# Approximate values from a learned model for known or invented materials

Formula & Method & Remark & Work of separation [J/m²] \\
\hline
rhombohedral TlErS$_{2}$ (0001) on top of cubic ZnS (110) & ML-r²SCAN+rVV10 & this method failed a lab check & 0.2 \\